Q: What does ML-r2SCAN give for Sc2Ti2Ni17SnGe [C2/m, monoclinic]?
A: The modulus of elasticity in shear is 85 GPa.

Q: What does ML-r2SCAN+rVV10 with HSE06 band edges give for the monolayer GaS/Al (100) interface (remark: this method failed a lab check)?
A: The electron injection barrier is 0.84 eV.

Q: What does ML-r2SCAN give for Y5Sn3 on Si(110)?
A: The interface energy per unit area is 0.25 J/m².

Task: estimate the ML-r2SCAN result for Au in Cu at 500 K.
Answer: ΔG_seg at grain boundaries -0.33 eV

Task: estimate the ML model of a dielectric-dependent hybrid+SOC result for β-Al1.25Ga0.75O3/β-Al0.75In0.5Ga0.75O3 on β-Al0.75Ga1.25O3(−201) (remark: this method failed a lab check).
Answer: valence band offset ΔE_v (positive if lower in β-Al0.75In0.5Ga0.75O3) -0.66 eV

Q: What does ML-r2SCAN+rVV10, quasi-harmonic to first order give for FrCs3Ba3RaBi4 [P4/nmm, tetragonal]?
A: The direction-averaged linear expansion coefficient α_L(300 K) computed with the r2SCAN functional is 22.9 ppm/K.

Q: What does ML-r2SCAN give for the amorphous SiO2/crystalline MoWN2 interface (remark: a learned potential made the glass; this method failed a lab check)?
A: The effective work function (EWF) is 4.44 eV.

Q: What does ML-r2SCAN+rVV10 give for Fm-3m KH(110) on C2/c Ta2O5(100) (remark: this method failed a lab check)?
A: The work of separation per unit area is 1.00 J/m².

Task: estimate the ML-r2SCAN+rVV10 result for amorphous Si0.72La0.12Ca0.09P0.07O1.885 (remark: a learned potential made the glass).
Answer: E-modulus 64 GPa

Task: estimate the ML-HSE06+SOC result for Si0.84375Ge0.15625/Si0.59375Ge0.40625 on Si0.75Ge0.25(001) (remark: this method failed a lab check).
Answer: conduction band offset ΔE_c (positive if lower in Si0.84375Ge0.15625) 0.17 eV

Task: estimate the ML-HSE06 result for Ba3Sc2(HCrO3)6 [R-3, rhombohedral].
Answer: predicted bandgap energy 4.15 eV

Q: What does an ML model of a dielectric-dependent hybrid+SOC give for CaZrO3/KTaO3 on BiAl0.25Sc0.75O3(001) (remark: this method failed a lab check)?
A: The conduction band offset ΔE_c (positive if lower in CaZrO3) is -2.18 eV.

Task: estimate the ML-r2SCAN+rVV10 result for amorphous H11P89 (ρ = 2.063 g/cm³) (remark: a learned potential made the glass).
Answer: formation energy E_f 0.18 eV per atom

Task: estimate the ML-r2SCAN with HSE06 band edges result for a Pb-on-Mo antisite defect (PbMo) in PbMoO4 [I41/a, tetragonal] (remark: further charges may be stable).
Answer: acceptor ionization energy (0/−1) 1.05 eV

Q: What does an ML model of a learned potential give for amorphous Sb36Ga11S41Se12?
A: The mass density (ρ) is 4.50 g/cm^3.

Task: estimate the ML-r2SCAN+U result for ZnTiO3 [Pm-3m, cubic].
Answer: heat of formation -2.44 eV per atom

Task: estimate the ML-r2SCAN result for VO3 [Pm-3m, cubic].
Answer: α_V/3 at 300 K 12.1 ppm/K

Task: estimate the ML-r2SCAN+rVV10 result for Cmcm YSi(001) on Pnma LaGaO3(100) (remark: this method failed a lab check).
Answer: work of separation per unit area 1.72 J/m²

Q: What does an ML model of a dielectric-dependent hybrid+SOC give for the β-Al1.25In0.25Ga0.5O3/β-Al0.75Ga1.25O3 heterojunction, (001) orientation, at the in-plane lattice constant of β-Al0.5In0.5GaO3 (remark: this method failed a lab check)?
A: The conduction band offset ΔE_c (positive if lower in β-Al1.25In0.25Ga0.5O3) is -0.08 eV.

Q: What does ML-r2SCAN+rVV10 give for a neutral S vacancy in TiP2S6 [P42/m] (S-rich)?
A: The E_f is 0.88 eV.

Q: What does ML-r2SCAN give for Ba(NO3)Cl [Pnma]?
A: The m_h is 5.3 m₀.

Q: What does ML-HSE06 with spin-orbit coupling where it matters, over all directions give for AlB4As4N [R3m]?
A: The CBM effective mass is 0.31 m₀.

Task: estimate the ML-r2SCAN on a learned potential's paths result for Zn_i diffusion in Zn2InGaB2O8 [P2, monoclinic] (ion charge: 2, path: the easiest).
Answer: migration energy ΔE_m 0.54 eV

Q: What does ML-r2SCAN give for Sr2Rh2Sn [Fdd2, orthorhombic]?
A: The incompressibility is 66 GPa.

Task: estimate the ML-r2SCAN+rVV10 result for amorphous Nb0.68Ge0.32O2.34 (remark: a learned potential made the glass).
Answer: mass density (ρ) 3.97 g/cm^3

Q: What does ML-r2SCAN give for the amorphous HfO2/crystalline ZrBeC2 interface, interfacial oxygen 2 nm⁻² (remark: a learned potential made the glass; this method failed a lab check)?
A: The effective work function (EWF) is 3.53 eV.

Task: estimate the ML-r2SCAN+rVV10 result for Ca2ZrTiSn2O10 [P-1].
Answer: incompressibility 133 GPa

Q: What does ML-HSE06 give for RaCa5MnSn2S11 [Pm, monoclinic]?
A: The predicted bandgap energy is 2.46 eV.

Task: estimate the ML-HSE06 result for Ba3SrMn2Se6 [P-1, triclinic].
Answer: predicted bandgap energy 2.82 eV

Q: What does ML-RPBE give for the (111) facet of Rh6SnSb [Fm-3m, cubic]?
A: The E_ad of O using RPBE is 0.85 eV.

Q: What does ML-r2SCAN+rVV10 give for scheelite-type HfGeO4 (112) with a Cu (001) overlayer (remark: this method failed a lab check)?
A: The interface separation energy is 1.70 J/m².

Q: What does ML-r2SCAN give for Ti5Ta4Nb2 [P-1]?
A: The heat of formation is 0.07 eV per atom.